non-crystalline As14Te67Se19
functional: ML-r²SCAN with HSE06's shift
remark: a learned potential made the glass; this method failed a lab check
predicted optical band gap (Tauc): 0.63 eV

amorphous Sb oxynitride with 39% N
functional: ML-DFT (r2SCAN)
remark: a learned potential made the glass
total dielectric constant (electronic + ionic): 24.4

non-crystalline 93SiO2–7CaO (mol%)
functional: ML-DFT (r2SCAN)
remark: a learned potential made the glass
total dielectric constant (electronic + ionic): 4.44

Ca6K2Si4O15 [P2/c, No. 13], Sb_Si
functional: ML-hybrid DFT (HSE06)
remark: further charges may be stable
(0/+1) charge transition level above the VBM: 3.58 eV